Output of a DFT surrogate:

With ML-r²SCAN with HSE06's shift, we obtain for amorphous In54Na34C12 oxide (remark: a learned potential made the glass; this method failed a lab check) a predicted Tauc gap of 2.62 eV.
Calculations on amorphous Si0.56P0.23Ga0.21Ox with ML-r²SCAN with HSE06's shift (remark: a learned potential made the glass; this method failed a lab check) yield a predicted Tauc gap of 5.93 eV.
Calculations on amorphous As41Se40P19 with ML-r²SCAN with HSE06's shift (remark: a learned potential made the glass; this method failed a lab check) yield a predicted Tauc gap of 1.32 eV.
Calculations on amorphous Al66Ta34 oxide with ML-r²SCAN with HSE06's shift (remark: a learned potential made the glass; this method failed a lab check) yield a predicted Tauc gap of 4.97 eV.
Calculations on amorphous Ti0.59Ca0.23P0.18Ox with ML-r²SCAN with HSE06's shift (remark: a learned potential made the glass; this method failed a lab check) yield a predicted Tauc gap of 4.28 eV.
Calculations on amorphous Ge–Sb–Te (24 at.% Ge, 7 at.% Sb and 69 at.% Te) with ML-r²SCAN with HSE06's shift (remark: a learned potential made the glass; this method failed a lab check) yield a predicted Tauc gap of 0.53 eV.
With ML-r²SCAN with HSE06's shift, we obtain for amorphous Si0.42Al0.29W0.24P0.05Ox (remark: a learned potential made the glass; this method failed a lab check) a predicted Tauc gap of 4.57 eV.
Calculations on amorphous Si0.68Y0.19Ta0.13Ox with ML-r²SCAN with HSE06's shift (remark: a learned potential made the glass; this method failed a lab check) yield a predicted Tauc gap of 5.58 eV.
Calculations on amorphous Ge–Si–Te (39 at.% Ge, 12 at.% Si and 49 at.% Te) with ML-r²SCAN with HSE06's shift (remark: a learned potential made the glass; this method failed a lab check) yield a predicted Tauc gap of 0.53 eV.
With ML-r²SCAN with HSE06's shift, we obtain for amorphous B63Hf30P7 oxide (remark: a learned potential made the glass; this method failed a lab check) a predicted Tauc gap of 6.34 eV.
Calculations on amorphous Ti0.73Pb0.15Si0.12Ox with ML-r²SCAN with HSE06's shift (remark: a learned potential made the glass; this method failed a lab check) yield a predicted Tauc gap of 3.88 eV.
Calculations on amorphous Hf0.62Te0.27La0.11Ox with ML-r²SCAN with HSE06's shift (remark: a learned potential made the glass; this method failed a lab check) yield a predicted Tauc gap of 4.12 eV.
With ML-r²SCAN with HSE06's shift, we obtain for amorphous Ti0.73Zr0.14Al0.13Ox (remark: a learned potential made the glass; this method failed a lab check) a predicted Tauc gap of 4.09 eV.
Calculations on amorphous Ge–As–Se (30 at.% Ge, 13 at.% As and 57 at.% Se) with ML-r²SCAN with HSE06's shift (remark: a learned potential made the glass; this method failed a lab check) yield a predicted Tauc gap of 1.39 eV.
With ML-r²SCAN with HSE06's shift, we obtain for amorphous Hf41Al29Mg23Ti7 oxide (remark: a learned potential made the glass; this method failed a lab check) a predicted Tauc gap of 4.51 eV.
Calculations on amorphous silicon hafnium oxynitride (Si0.66Hf0.34O1.063N0.624) with ML-r²SCAN with HSE06's shift (remark: a learned potential made the glass; this method failed a lab check) yield a predicted Tauc gap of 4.30 eV.